Estimated by a model fitted to DFT

ML-r2SCAN predicts that Pt interstitial migration in Si in Fd-3m (diamond-cubic, charge state +2) has a migration barrier of 0.75 eV.
ML-predicted HSE06 gives the Nb–S complex (Nb_Al–S_N) in 2H-AlN a binding energy Eb (positive means attraction) for neutral pair from neutral constituents of 1.24 eV.
ML-estimated HSE06 gives the C–Y complex (C_N–Y_Ga) in alpha-GaN a binding energy Eb (positive means attraction) for C_N[3+] + Y_Ga[0] + 2 h⁺ -> (C_N–Y_Ga)[5+] of 0.85 eV.
surrogate HSE06 predicts that the Hf–Sr complex (Hf_Si–Sr_Si) in β-N4Si3 (remark: shallow levels aren't counted) has a (+/0) donor level above the valence band of 0.49 eV.
ML-HSE06 gives the As–C complex (As_F–C_F) in CaF2 in Fm-3m (remark: shallow levels aren't counted) a (2+/+) double donor level above the valence band of 4.17 eV.
ML-predicted HSE06 predicts that the Cu–La complex (Cu_Sn–La_Sn) in tetragonal rutile O2Sn (remark: shallow levels aren't counted) has a (+/0) donor level above the valence band of 0.39 eV.
ML-HSE06 predicts that C migration by the interstitial mechanism in Al2O3 in C2/m (θ-phase, charge 0) has a migration barrier of 1.56 eV.
ML-predicted HSE06 predicts that the Cl–K complex (Cl_i–K_i) in wurtzite BeO (remark: shallow levels aren't counted) has a (2+/+) double donor level above the valence band of 4.31 eV.
ML-HSE06 predicts that the Sn–Sr complex (Sn_Zr–Sr_Zr) in monoclinic O2Zr has a binding energy Eb (positive means attraction) for Sn_Zr[0] + Sr_Zr[2−] -> (Sn_Zr–Sr_Zr)[2−] of 0.24 eV.
ML-predicted HSE06 gives the As–vacancy complex (As_Mg–Vac_O) in rock-salt MgO a binding energy Eb (positive means attraction) for As_Mg[+] + Vac_O[2+] -> (As_Mg–Vac_O)[3+] of 0.18 eV.
ML-HSE06 predicts that N migration by the vacancy mechanism in CdTe in F-43m (zinc-blende, on Te's site, paired with a vacancy of Te, charge +3) has a migration barrier of 1.29 eV.
ML-HSE06 predicts that O on S's site next to Ti on W's site in 2H-WS2 in P63/mmc (remark: shallow levels aren't counted) has a (0/−) acceptor level above the valence band of 0.2 eV.
estimated HSE06 gives the La–Be complex (La_Hf–Be_i) in monoclinic HfO2 in P21/c (remark: shallow levels aren't counted) a (−/3−) transition level above the valence band of 5.66 eV.
surrogate HSE06 predicts that the Ca–In complex (Ca_B–In_B) in hexagonal BN has a binding energy Eb (positive means attraction) for Ca_B[0] + In_B[0] -> (Ca_B–In_B)[0] of 0.96 eV.
ML-predicted HSE06 predicts that In on Zr's site next to W on Hf's site in HfZrO4 in Pc (an ordered alloy) (remark: shallow levels aren't counted) has a (2−/4−) transition level above the valence band of 5.11 eV.
ML-predicted HSE06 predicts that the Ba–H complex (Ba_Zn–H_i) in zincite (OZn) has a binding energy Eb (positive means attraction) for Ba_Zn[0] + H_i[+] -> (Ba_Zn–H_i)[+] of 0.28 eV.